formula; space group; theory; C12 [GPa]
La2PdInO6; P2_1/c, no. 14; ML-r2SCAN+U; 134
V8Cr2C; C2/m, no. 12; ML-r²SCAN; 136
CoPa4Ru5; P4/mmm; ML-r²SCAN; 145
GaSiAgAu6Se3S4; P-1, no. 2; ML-r2SCAN+rVV10; 24
CaAuIn5; P4/mmm, no. 123; ML-r²SCAN; 32
Pu2Zr3Mo5Se20; I4/mmm; ML-r2SCAN+rVV10; 34
YTlS2; Pnma, no. 62; ML-r²SCAN; 26
CaK2O5; C2/m, no. 12; ML-r2SCAN+U; 28